Properties predicted by machine learning for known or invented materials (not simulated directly).

According to ML-r²SCAN, amorphous Au56Ti44 oxide (remark: a learned potential made the glass) has a static relative permittivity of 23.1.